Estimates from a network trained on simulations for real and hypothetical materials

NaZr₂N₃ (Immm) | ML-r2SCAN | density-of-states mass of conduction electrons: 0.9 m_0